Approximate values: calculated results with some random noise added.

Our approximate r²SCAN+rVV10 with HSE06 band edges estimate of the conduction offset (film less substrate) for the GaN(110) [F-43m]/Sr2Nb2O7(010) [Cmc2_1] interface is 0.2 eV.
For reference, the approximate r²SCAN with HSE06 band edges hole barrier for Yb/CdTe(001) (remark: this method failed a lab check: a barrier's change between two contacts on one III–V crystal; this method failed a lab check: a barrier's change between two nitrides or other such compounds on Si or Ge) is 1.54 eV.
When the Cu Σ27(115) GB with S segregated to the large-volume substitutional site is treated with approximate DFT-r2SCAN, the segregation energy per defect is -0.40 eV.
With exchange and correlation described by approximate DFT-r2SCAN, the binding energy (positive if they attract) (N_O(+1) + S_O(0) → N_O–S_O(+1)) for N on O's site next to S on O's site in β-Ga2O3 (C2/m) is about 2.05 eV.
Result for Hf(0001) [P6_3/mmc] deposited on Mg2Sn(111) [Fm-3m] (remark: this method failed a lab check: work of separation), approximate r²SCAN+rVV10 level, work of separation: 1.6 J/m².
